crystal & symmetry & case & theory & remark & result \\
\hline
Sc14In3Ga8Bi4P7 & P3m1 & - & ML-r²SCAN+rVV10 & - & formation energy per atom -0.98 eV/atom \\
CoP$_{2}$ (cobalt diphosphide) & No. 12 & - & ML-r²SCAN+rVV10 & - & G 141 GPa \\
Sb(0001) on Sc2Si2O7(111) (thortveitite structure) & - & - & ML-r²SCAN+rVV10 & this method failed a lab check & work of separation 0.29 J m⁻² \\
BWN3 & F-43m & - & ML-DFT-r2SCAN & - & predicted E$_{g}$ 0.97 eV \\
monolayer WS2 on NiAl(110) & - & - & ML-r²SCAN+rVV10 with HSE06 band edges & this method failed a lab check & Schottky barrier height for electrons 0.68 eV \\
Y$_{3}$AlO$_{6}$ & No. 36 & magnesium-for-aluminum substitution (Mg$_{Al}$) & ML-DFT-HSE06 & further charges may be stable & acceptor level (0/-1) above E$_{v}$ 0.77 eV \\
TaNiPd & No. 74 & (103) face & ML-DFT-r2SCAN & - & surface energy per unit area 2.35 J m⁻² \\
amorphous S68La32 oxide & - & - & ML-DFT-HSE06 & a learned potential made the glass & predicted band gap (tail states included) 5.56 eV \\
ScPtGa$_{5}$ & No. 123 & - & ML-DFT-r2SCAN & - & unscreened plasma frequency ω$_{p}$ from the r²SCAN functional 5.68 eV \\
Sr3Ag2S4 & R-3m & - & ML-r²SCAN+rVV10 & - & electron effective mass 0.29 m₀ \\
C$_{12}$H$_{16}$Na$_{2}$N$_{12}$O$_{16}$Zn & No. 12 & - & ML-DFT-HSE06 & - & predicted E$_{g}$ 6.03 eV \\
PtTe on GaP(110) & - & - & ML-DFT-r2SCAN & - & energy per unit interface area 0.53 J m⁻² \\
La$_{2}$MnAg$_{3}$Se$_{4}$ & No. 115 & - & ML-DFT-HSE06 & - & predicted E$_{g}$ 0.04 eV \\
Zr2Ni on CdSe(0001) & - & - & ML-DFT-r2SCAN & - & energy per unit interface area -0.67 J m⁻² \\
largely disordered Ru$_{3}$Ca deposited on a-Al$_{2}$O$_{3}$, with 4.5 O/nm² at the interface & - & - & ML-DFT-r2SCAN & a learned potential made the glass; this method failed a lab check & EWF 3.78 eV \\
AgNbO$_{3}$/Ba$_{0.5}$Sr$_{0.5}$Zr$_{0.75}$Sn$_{0.25}$O$_{3}$ heterojunction on a (001) GdScO$_{3}$ substrate & - & - & an ML model of a dielectric-dependent hybrid with spin–orbit coupling & this method failed a lab check & valence-band offset (AgNbO$_{3}$ minus Ba$_{0.5}$Sr$_{0.5}$Zr$_{0.75}$Sn$_{0.25}$O$_{3}$) 1.28 eV \\
Y3Mg10Sc4Zn3Ag2 & P1 & - & ML-DFT-r2SCAN & - & bulk resistivity at room temperature 55 μΩ-cm \\
Ge$_{2}$ON$_{2}$(110) on La$_{2}$O$_{2}$Te(102), fit 2 & - & - & ML-r²SCAN+rVV10 & this method failed a lab check & work of separation 1.37 J m⁻² \\
Ba$_{2}$ZnBi$_{2}$(011) on Y$_{5}$Si$_{3}$(10-10), fit 2 & - & - & ML-r²SCAN+rVV10 & this method failed a lab check & work of separation 1.50 J m⁻² \\
amorphous Si–Ca–O–N (33.8 at.% Si, 2.2 at.% Ca, 52.5 at.% O and 11.5 at.% N) & - & - & ML-r²SCAN+rVV10 & a learned potential made the glass & mass density 2.45 g cm⁻³ \\
V$_{2}$PdAu$_{2}$ & No. 12 & (001) face & ML-DFT-r2SCAN & - & workfunction 4.57 eV \\
Ag2SrSiS4 & Pc & Ag and Sr on each other's sites, charge: 0 & ML-DFT-r2SCAN & - & ΔE for site exchange of a nearby atom pair 0.97 eV \\
Pu$_{3}$TlSn$_{2}$O$_{4}$ & No. 187 & - & ML-r²SCAN+rVV10 & - & formation energy per atom -2.22 eV/atom \\
Na(100) on Sb(0001) & - & - & ML-r²SCAN+rVV10 & this method failed a lab check & work of separation 0.69 J m⁻² \\
SrMoO$_{4}$(001) on bcc W(110) & - & - & ML-r²SCAN+rVV10 & this method failed a lab check & work of separation 1.89 J m⁻² \\
La$_{2}$SiO$_{5}$(100) on MgSe$_{2}$(100) & - & - & ML-r²SCAN+rVV10 & this method failed a lab check & work of separation 0.71 J m⁻² \\
CaY$_{2}$CoC$_{18}$ & No. 12 & - & ML-DFT-r2SCAN & - & predicted E$_{g}$ 0.00 eV \\
Hf$_{4}$Zr$_{2}$CN & No. 164 & - & ML-r²SCAN, quasi-harmonic to first order & - & r²SCAN orientation-averaged coefficient of linear thermal expansion at room temperature 6.4 ×10⁻⁶ K⁻¹ \\
Li3RhAl4 & Im-3m & (110) surface & ML-DFT-r2SCAN & - & surface energy per unit area 0.99 J m⁻² \\
InPS$_{4}$(100)/InS(010) junction & - & - & ML-r²SCAN+rVV10 with HSE06 band edges & - & valence-band offset (InPS$_{4}$ minus InS) -0.60 eV \\
Mg$_{4}$Zn$_{9}$Au$_{14}$ & No. 17 & - & ML-DFT-r2SCAN & - & intraband plasma frequency 6.12 eV \\
Ti$_{5}$NbMo$_{6}$N$_{4}$O$_{3}$ & No. 187 & (0001) face & ML-DFT-r2SCAN & - & surface energy per unit area 1.39 J m⁻² \\